Machine-learning estimates, not calculations

Compound & Functional & Remark & Work of separation [J/m²] \\
\hline
I4_1/a CaMoO4(101) with a P6_3/mmc Mg(0001) overlayer & ML-estimated r2SCAN+rVV10 & this method failed a lab check: work of separation & 0.64 \\
Fm-3m TbAs(100) with a P6_3/mmc Ru(0001) overlayer & ML-estimated r2SCAN+rVV10 & - & 2.82 \\
P2_1/m HfSe3(001) with an I4/mmm MoSi2(001) overlayer & ML-estimated r2SCAN+rVV10 & this method failed a lab check: work of separation & 0.85 \\
Im-3m Cs(100) on R-3m CuGaO2(01-12) & ML-estimated r2SCAN+rVV10 & this method failed a lab check: work of separation & 0.68 \\
I-42d ZnSnP2(100) with an I4/mmm TiAl3(001) overlayer & ML-estimated r2SCAN+rVV10 & this method failed a lab check: work of separation & 2.14 \\
Fm-3m Pb(111) with a Cmcm LaRh(010) overlayer & ML-estimated r2SCAN+rVV10 & - & 1.49 \\
I-4 Cu2ZnGeTe4(001) with a Fd-3m Si(100) overlayer & ML-estimated r2SCAN+rVV10 & - & 1.6 \\
P-3m1 HfS2(0001) with an I4/mmm OsAl2(101) overlayer & ML-estimated r2SCAN+rVV10 & - & 0.74 \\
P-6m2 WC(10-10) with a Fm-3m TiN(100) overlayer & ML-estimated r2SCAN+rVV10 & - & 2.12 \\
Pm-3m BaNbO3(100) on Fm-3m LiF(100) & ML-estimated r2SCAN+rVV10 & this method failed a lab check: work of separation & 1.4 \\
La(111) in contact with N-ended TaN(11−21) (ε-TaN type) & ML-estimated r2SCAN+rVV10 & this method has passed no lab check, and failed one on pairs that react & 3.06 \\
Pm-3m MgAu(110) on Fd-3m YRh2(110) & ML-estimated r2SCAN+rVV10 & - & 2.65 \\
I-42d AgAlTe2(101) with a P-3m1 BaMg2As2(0001) overlayer & ML-estimated r2SCAN+rVV10 & - & 0.62 \\
Cmcm CaAg(111) with a P-6m2 ZrTe(10-10) overlayer & ML-estimated r2SCAN+rVV10 & - & 1.12 \\
Fm-3m VN(100) with a P2_1/c Co2Al9(001) overlayer & ML-estimated r2SCAN+rVV10 & - & 2.1 \\
C2/c LaNbO4(110) on P-3m1 SnSe2(0001) & ML-estimated r2SCAN+rVV10 & - & 0.41 \\